Surrogate-model predictions

the CoPt(100)/Ba$_3$GeO(010) interface was studied in ML-r2SCAN+rVV10 (remark: this method failed a lab check: work of separation), where its ideal work of separation equals 1.5 J/m2.
the Pt$_2$B(0001)/cubic CdS(110) interface was studied in ML-r2SCAN+rVV10 (remark: this method failed a lab check: work of separation), where its ideal work of separation equals 1.59 J/m2.